Estimates from a network trained on simulations for materials that may not exist.

crystal; symmetry; functional; elastic anisotropy index Aᵁ
AlV2O6; P-1; ML-r2SCAN+U; 0.72
Sr3GeSe4; Pmm2; ML-r2SCAN+rVV10; 0.94
Hf9MnGe2; F-43m; ML-r²SCAN; 0.34
ScW2Mn9; R-3m; ML-r²SCAN; 0.084
Ag3Al8; Pm-3m; ML-r²SCAN; 0.208
Ti2TaVC4; P2/m; ML-r²SCAN; 0.033
C12H10Li2N4O10; P2_1/m; ML-r2SCAN+rVV10; 5.5
Ti3BeCu2O9; R-3; ML-r2SCAN+U; 0.36